A fitted model's guesses (not first-principles results).

We ran ML-r²SCAN+rVV10 with HSE06 band edges on cubic SrTiO3(110) covered by monoclinic MgV2O6(001) and found that its valence band offset ΔE_v (positive if lower in the substrate) is -0.39 eV.
When amorphous Si57Co24Al19 oxide is calculated with ML-r2SCAN (remark: a learned potential made the glass), the static dielectric constant is 5.54.